README: all listed values are machine-learned estimates of what the stated method would give and should not be cited as calculations or measurements. Some random noise has been added.

For the Hf-Al pair (Hf_i–Al_i) in BN (#216), ML-estimated DFT-HSE06 gives the binding energy (positive if they attract) (between neutral defects) as 0.9 eV.
Turning to TiN(001) deposited over 8.8 B atoms per square nanometre on anti-CdI2-type Ta$_2$C(01-12) (remark: not checked against measurements), the ML-estimated DFT-r2SCAN relaxed film-substrate work of separation amounts to about 1.8 J m⁻².
For reference, the ML-estimated DFT-HSE06 E<sub>bind</sub> (neutral defects, energy cost of separating the pair) for the Re<sub>Zn</sub>–Vac<sub>Zn</sub> center in cubic zinc sulfide is 3.8 eV.
For Zn at an interstitial site located at the Ge(111)/Hf$_5$Ge$_3$ boundary (remark: an idealized interface), the solute segregation energy (energy with the dopant at its preferred interface site less that with it in the semiconductor) at the ML-estimated DFT-r2SCAN level of theory is -1.8 eV.
Here the work of separation for the In(101)/HfO$_2$(101) (tetragonal zirconia type) boundary decorated with 3.6e14 O atoms per square centimetre (remark: not checked against measurements) is given by ML-estimated DFT-r2SCAN as 1.1 J m⁻².
The ML-estimated r2SCAN+rVV10 data give the relaxed film-substrate work of separation for the Pt(001)/Sr-ended orthorhombic perovskite-type SrHfO$_3$(101) stack with 4.5e14 atoms/cm² of S between the layers (remark: this method failed a lab check: a work of adhesion's change between two substrates) as about 1.0 J m⁻².
With ML-estimated DFT-r2SCAN, the relaxed separation energy per unit area for the interface between Os(0001) and fluorite-type CaF$_2$(111) containing an amount of Cr equivalent to 1/2 ML (remark: not checked against measurements) is 0.9 J m⁻².
In ML-estimated r2SCAN+rVV10, the relaxed work of separation (impurity left on the energetically preferred surface) associated with Al$_3$Sc(111) bonded to anti-CdI2-type Ta$_2$C(01-11) with F at a dose of 6.3e14 cm^-2 in between (remark: this method has passed no lab check, and failed one on pairs that react) is 1.5 J m⁻².
ML-estimated r2SCAN+rVV10 puts the film-substrate work of separation (including relaxation, with the impurity remaining on the surface where it is more stable) for the W(110)/Sr-ended cubic perovskite-type SrVO$_3$(001) interface after the addition of O at a dose of 1.1e15 cm^-2 (remark: this method has passed no lab check, and failed one on pairs that react) at 1.6 J m⁻².
The ML-estimated r2SCAN+rVV10 value of the relaxed separation energy per unit area for the Rh(001)/spinel-type ZnGa$_2$O$_4$(001) stack with 4.3e14 atoms/cm² of S between the layers (remark: this method failed a lab check: a work of adhesion's change between two substrates) is 0.5 J m⁻².
